Machine-learning estimates, not calculations

ferroelectric orthorhombic hafnium dioxide, scandium–indium defect pair (Sc_Hf–In_Hf); ML-estimated DFT-HSE06; binding energy (positive if they attract) (between neutral defects): 0.78 eV